Surrogate-model predictions

* P63/mcm Y5Ge3(0001) on P-3m1 La2O2S(0001): ML-predicted r2SCAN+rVV10 (remark: this method failed a lab check: work of separation) work of separation 1.4 J/m²
* P-6m2 WN(10-10) on P21/c Co2Al9(001): ML-predicted r2SCAN+rVV10 work of separation 2.01 J/m²